# Values estimated by a neural network

crystal & method & remark & conduction-band offset (K0.5Na0.5SbO3 minus K0.5Na0.5NbO3) [eV] \\
\hline
K0.5Na0.5NbO3/K0.5Na0.5SbO3 on NdScO3(001) & an ML model of a dielectric-dependent hybrid + SOC & this method failed a lab check & -1.39 \\